Formula	Space group	System	Functional	Result
(201)-oriented Rb3SbTe4 surface	Cmc21	-	an ML model of the study of adsorption in HSE06+D4 (starting from r2SCAN+rVV10's structures)	ΔE_S* (HSE06+D4) 0.15 eV
(11-23)-oriented Rb2Na6Hg2Te2Pt3 surface	P3m1	-	ML-RPBE	ΔE_O (RPBE) 0.33 eV
(101)-oriented Fe2As3Se surface	Pm	-	ML-r²SCAN	ΔE_N* (r2SCAN) 0.80 eV
(103)-oriented ZrNi2Sn2 surface	I4/mmm	-	ML-RPBE	ΔE_H (RPBE) -0.06 eV
(111)-oriented Gd2W2O7 surface	Fd-3m	-	an ML model of the study of adsorption in HSE06 (starting from r2SCAN's structures)	hybrid-DFT (HSE06) adsorption energy for *H -0.83 eV
(10-14)-oriented Y15O16 surface	R-3m	-	ML-r²SCAN	ΔE_S* (r2SCAN) -3.85 eV
(0001)-oriented Ga2Sn3WO6 surface	P3	-	an ML model of the study of adsorption in HSE06+D4 (starting from r2SCAN+rVV10's structures)	CO adsorption energy (HSE06+D4) -0.10 eV
Mn5S4	I4/m	(101) surface	ML-r²SCAN	ΔE_H* (r2SCAN) 0.36 eV
(210)-oriented TaPdTe surface	Pnma	-	an ML model of the study of adsorption in HSE06+D4 (starting from r2SCAN's structures)	ΔE_H* (HSE06+D4) -0.60 eV
(130)-oriented Fr2TiS3 surface	Cmcm	-	an ML model of the study of adsorption in HSE06+D4 (starting from r2SCAN+rVV10's structures)	ΔE_S* (HSE06+D4) 0.03 eV
(111)-oriented Cu2Ru3O8 surface	C2/c	-	ML-r²SCAN	ΔE_ads(H2O) at the r²SCAN level -1.00 eV
(101)-oriented CrRh14Si surface	P4/mmm	-	an ML model of the study of adsorption in HSE06 (starting from r2SCAN's structures)	hybrid-DFT (HSE06) adsorption energy for *H -0.76 eV
(110)-oriented LiCuNiMn3O8 surface	P213	-	ML-RPBE	ΔE_S (RPBE) 0.03 eV
ErCu4Sn	F-43m	(111) surface	ML-r²SCAN	ΔE_ads(CO) at the r²SCAN level -1.33 eV
(100)-oriented ordered Mg0.5Zn0.5MnB4 surface	C2/c	-	ML-RPBE	ΔE_H (RPBE) -0.51 eV
(110)-oriented LiMg2Sc2AsS4 surface	C2/m	-	ML-RPBE	RPBE adsorption energy of CO -0.38 eV
LaCuOS	P4/nmm	(102) surface	an ML model of the study of adsorption in HSE06+D4 (starting from r2SCAN's structures)	ΔE_H* (HSE06+D4) 0.80 eV
AgHgBr3	P21/m	(100) surface	ML-RPBE	ΔE_N (RPBE) 3.06 eV
(301)-oriented Y3PdAg surface	P-1	-	ML-RPBE	ΔE_H (RPBE) -0.89 eV
(110)-oriented Hf3Ge surface	P42/n	-	ML-RPBE	ΔE_H (RPBE) -0.89 eV
(100)-oriented Ag2BeSnSe4 surface	I-4	-	an ML model of the study of adsorption in HSE06+D4 (starting from r2SCAN+rVV10's structures)	ΔE_O* (HSE06+D4) 0.62 eV
Hf3InC2	P63/mmc	(10-12) surface	ML-RPBE	ΔE_H (RPBE) -1.00 eV
(001)-oriented SrIrPdGe2 surface	I-4m2	-	ML-RPBE	ΔE_N (RPBE) 0.62 eV
(111)-oriented RuNiZn6 surface	Fm-3m	-	ML-RPBE	ΔE_O (RPBE) 0.44 eV